Provenance: each value below was estimated by a machine-learned model emulating the named method, and none was calculated or measured. Some random noise has been added.

Within the surrogate r2SCAN approximation, the bulk-to-interface transfer energy (dopant energy at the best interface site minus that in the semiconductor) for the Fe interstitial at the interface of Lu₃Si₅ (AlB2 type with ordered vacancies) on Ge(110) (remark: an idealized interface) takes the value -3.4 eV.
With surrogate r2SCAN, the energy of segregation (dopant at the optimal interface site minus dopant in the semiconductor) for a single C atom replacing Si at the interface of Ta₅Si₃ on Si(111) (remark: an idealized interface) is -0.52 eV.
The minimum segregation energy (interface minus semiconductor interior, at the most favourable site) that surrogate r2SCAN assigns to interstitial vanadium at an interface site in the ZrSi₂/SiGe(110) stack (remark: an idealized interface) is about -2.12 eV.
Within the surrogate r2SCAN approximation, the interfacial dopant segregation energy for a single B interstitial at the Si(111) face beneath a layer of ZrPt₃ (remark: an idealized interface) takes the value about -3.23 eV.
With surrogate r2SCAN, the segregation energy per atom (most stable interface position minus a position inside the semiconductor) for Zr at an interstitial site in the interfacial region of TiCu/Si(001) (remark: an idealized interface) is about -3.0 eV.
The solute segregation energy (energy with the dopant at its preferred interface site less that with it in the semiconductor) obtained with surrogate r2SCAN for Be on a host lattice site in the interfacial region of CaSi/Ge(110) (remark: an idealized interface) is about -0.1 eV.
We consider the FeCo₂Si (Heusler type)/Si(110) heterointerface hosting substitutional Te on the Si site (remark: an idealized interface), for which the surrogate r2SCAN interfacial segregation energy (energy at the preferred interface site, taking the semiconductor interior as zero) is -1.77 eV.
The surrogate r2SCAN number for the segregation energy of the Na interstitial at the interface of Er on Si(111) (remark: an idealized interface) is -1.30 eV.
If you need the segregation energy per atom (most stable interface position minus a position inside the semiconductor) for the Al interstitial at the Ge(001) face beneath a layer of LaS (relaxed from COD 1539531) (remark: an idealized interface), surrogate r2SCAN gives -1.9 eV.
Surrogate r2SCAN | In substituting for Si at the buried interface of Hf₅Ge₃-covered SiGe(001) (remark: an idealized interface) | segregation energy (final minus initial energy as the dopant leaves the semiconductor interior for the best interface site) | about -1.08 eV
Surrogate r2SCAN puts the dopant segregation energy for Bi on a host lattice site at the Si(110) face beneath a layer of VN (remark: an idealized interface) at about -1.0 eV.
Here the energy of segregation (dopant at the optimal interface site minus dopant in the semiconductor) for the Nb₂O₅/Si(001) interface with one C atom in place of a host Si atom (remark: an idealized interface; a learned potential made the glass) is given by surrogate r2SCAN as -0.6 eV.
Next is a single S interstitial at the interface between Pt (fcc) and Ge(110) (remark: an idealized interface), where surrogate r2SCAN puts the bulk-to-interface transfer energy (dopant energy at the best interface site minus that in the semiconductor) at about -3.2 eV.
For a system consisting of substitutional Ga on the Ge site at the buried interface of TiGe₂-covered Ge(111) (remark: an idealized interface), the surrogate r2SCAN dopant segregation energy is -0.48 eV.
